Surrogate-model predictions

## zinc-blende GaP, Fe atom at an interstitial site beside substitutional Cl on the P sublattice
ML-HSE06 results
binding energy (positive if they attract) (Cl_P(0) + Fe_i(0) → Cl_P–Fe_i(0)): 0.5 eV

## C-type Y2O3, Si_Y-W_Y pair
ML-estimated HSE06 results
complex binding energy for total charge +4: 0.43 eV